a-Ta0.68Mg0.15Ti0.13Ba0.04O2.15 was studied in ML-DFT-r2SCAN (remark: a learned potential made the glass), where its static dielectric constant equals 19. Within ML-DFT-r2SCAN, a-Zn0.82Ge0.1Zr0.08O1.18 (remark: a learned potential made the glass) is found to have a static dielectric constant of 13. a-Hf0.68B0.25Zr0.07O1.87 was studied in ML-DFT-r2SCAN (remark: a learned potential made the glass), where its static dielectric constant equals 16. Within ML-DFT-r2SCAN, a-Ge0.71Zr0.24Si0.05Ox (remark: a learned potential made the glass) is found to have a static dielectric constant of 9. a-P0.59Al0.28Ti0.13O2.15 was studied in ML-DFT-r2SCAN (remark: a learned potential made the glass), where its static dielectric constant equals 6.0. Within ML-DFT-r2SCAN, a-Sn0.4Bi0.36W0.18Zr0.06O2 (remark: a learned potential made the glass) is found to have a static dielectric constant of 19. Within ML-DFT-r2SCAN, a-Al0.43B0.37Sr0.2O1.4 (remark: a learned potential made the glass) is found to have a static dielectric constant of 7.4. a-B0.35As0.34N0.19C0.12 (density 2.394 g/cm³) was studied in ML-DFT-r2SCAN (remark: a learned potential made the glass), where its static dielectric constant equals 13. amorphous boron magnesium silicon zirconium oxynitride (B0.45Mg0.24Si0.18Zr0.13O0.614N0.614) was studied in ML-DFT-r2SCAN (remark: a learned potential made the glass), where its static dielectric constant equals 9. Within ML-DFT-r2SCAN, amorphous Ge78S11Te11 (remark: a learned potential made the glass) is found to have a static dielectric constant of 25. amorphous Se86Ta14 oxide was studied in ML-DFT-r2SCAN (remark: a learned potential made the glass), where its static dielectric constant equals 12. a-Sn0.43Se0.37S0.2 was studied in ML-DFT-r2SCAN (remark: a learned potential made the glass), where its static dielectric constant equals 28. a-Al0.7Ti0.26La0.04O1.63 was studied in ML-DFT-r2SCAN (remark: a learned potential made the glass), where its static dielectric constant equals 13. a-Te0.58As0.25Ge0.13Sb0.04 was studied in ML-DFT-r2SCAN (remark: a learned potential made the glass), where its static dielectric constant equals 25. Within ML-DFT-r2SCAN, a-As0.71Ge0.29 (remark: a learned potential made the glass) is found to have a static dielectric constant of 17. a-Ba0.67Si0.2Ta0.13O1.39 was studied in ML-DFT-r2SCAN (remark: a learned potential made the glass), where its static dielectric constant equals 15. amorphous Hf59Sr24La17 oxide was studied in ML-DFT-r2SCAN (remark: a learned potential made the glass), where its static dielectric constant equals 18. a-Ta0.75Y0.25O2.25 was studied in ML-DFT-r2SCAN (remark: a learned potential made the glass), where its static dielectric constant equals 19. Within ML-DFT-r2SCAN, amorphous Hf55P32Sn13 oxide (remark: a learned potential made the glass) is found to have a static dielectric constant of 11. a-Hf0.71Al0.13Mg0.09B0.07O1.81 was studied in ML-DFT-r2SCAN (remark: a learned potential made the glass), where its static dielectric constant equals 16. Within ML-DFT-r2SCAN, a-Si0.68Zr0.17Ge0.15Ox (remark: a learned potential made the glass) is found to have a static dielectric constant of 5.5. Within ML-DFT-r2SCAN, amorphous Al39B34Si18K9 oxide (remark: a learned potential made the glass) is found to have a static dielectric constant of 5.3. a-Si0.41Ta0.39B0.2O2.1 was studied in ML-DFT-r2SCAN (remark: a learned potential made the glass), where its static dielectric constant equals 8. a-La0.64Zr0.3P0.06O1.71 was studied in ML-DFT-r2SCAN (remark: a learned potential made the glass), where its static dielectric constant equals 24. a-Te0.68Si0.23As0.09 was studied in ML-DFT-r2SCAN (remark: a learned potential made the glass), where its static dielectric constant equals 14. a-Ge0.49Ga0.39Te0.12O1.8 was studied in ML-DFT-r2SCAN (remark: a learned potential made the glass), where its static dielectric constant equals 9. Within ML-DFT-r2SCAN, a-Ga2O3–TiO2–Ta2O5 (28.8 mol% Ga2O3, 56.1 mol% TiO2, 15.1 mol% Ta2O5) (remark: a learned potential made the glass) is found to have a static dielectric constant of 18. a-Ti0.6Te0.28As0.12 was studied in ML-DFT-r2SCAN (remark: a learned potential made the glass), where its static dielectric constant equals 18. Within ML-DFT-r2SCAN, a-Al0.88Ta0.12O1.62 (remark: a learned potential made the glass) is found to have a static dielectric constant of 10. Within ML-DFT-r2SCAN, a-Al0.58In0.42Ox (remark: a learned potential made the glass) is found to have a static dielectric constant of 12. Within ML-DFT-r2SCAN, amorphous Si49N17B11H23 at 2.261 g/cm³ (remark: a learned potential made the glass) is found to have a static dielectric constant of 13. a-S0.69W0.16As0.15 was studied in ML-DFT-r2SCAN (remark: a learned potential made the glass), where its static dielectric constant equals 9.